{"formula": "amorphous SiO2/HfO2 with an oxide layer of 75% Gd and 25% Be", "xc": "ML-r²SCAN", "remark": "a learned potential made the glass; this method failed a lab check; the HfO2 is largely crystalline", "threshold shift [V]": -0.352}
{"formula": "Hf3Os2Bi", "sg": "P4/mmm", "case": "(111) surface", "xc": "ML-r²SCAN", "adsorption energy of O by r2SCAN [eV]": -2.48}
{"formula": "melt-quenched amorphous Al21Ge12.5Ti3.3O63.2", "xc": "ML-r²SCAN", "remark": "a learned potential made the glass", "formation energy [eV/atom]": -2.76}
{"formula": "Li2CdSnSe4", "sg": "Pmn21", "case": "V_Li (q = 0) center, Li-rich", "xc": "ML-r²SCAN", "defect formation energy [eV]": 3.34}
{"formula": "Ge22H23ClN2O3", "sg": "P1", "xc": "ML-r2SCAN+rVV10", "hole mass [m_e]": 2.51}
{"formula": "NiPd2B", "sg": "Pnma", "xc": "ML-r²SCAN", "plasma frequency [eV]": 3.68}
{"formula": "interface of SrZrO3 with YInO3, pseudomorphic on Ba0.5Ca0.5Hf0.5Ti0.5O3(001)", "xc": "an ML model of a dielectric-dependent hybrid + SOC", "remark": "this method failed a lab check", "hole barrier from the first layer into the second [eV]": -0.69}
{"formula": "amorphous Si80Ca20 oxynitride with 50% N", "xc": "ML-r2SCAN+rVV10", "remark": "a learned potential made the glass", "Young's modulus [GPa]": 132}